Estimates for ideal, clean interfaces

- LaAlO₃ (110) [Pm3̄m] on an OsSb₂ (110) [Pnnm] substrate: estimated r²SCAN+rVV10 work of separation 0.62 J/m²
- NbAs (001) [I4₁md] on a Co₂MnGa (100) [Fm3̄m] substrate: estimated r²SCAN+rVV10 work of separation 4.49 J/m²
- Hf₅Ge₃ (101̄0) [P6₃/mcm] on a ScB₂ (0001) [P6/mmm] substrate: estimated r²SCAN+rVV10 work of separation 5.59 J/m²
- W (100) [Im3̄m] on a CaCN₂ (112̄0) [R3̄m] substrate: estimated r²SCAN+rVV10 (remark: this method failed a lab check: work of separation) work of separation 1.84 J/m²
- YB₄ (100) [P4/mbm] on an AcH₂ (111) [Fm3̄m] substrate: estimated r²SCAN+rVV10 work of separation 1.79 J/m²
- film of Pd (001) on corundum-type In₂O₃ (112̄0): estimated r²SCAN+rVV10 (remark: this method failed a lab check: a work of adhesion's change between two substrates) work of separation 1.65 J/m²
- Cu₃Au (111) [Pm3̄m] on a CuGaS₂ (103) [I4̄2d] substrate: estimated r²SCAN+rVV10 (remark: this method failed a lab check: work of separation) work of separation 1.6 J/m²
- DyH₂ (111) [Fm3̄m] on a TmMg (100) [Pm3̄m] substrate: estimated r²SCAN+rVV10 work of separation 1.62 J/m²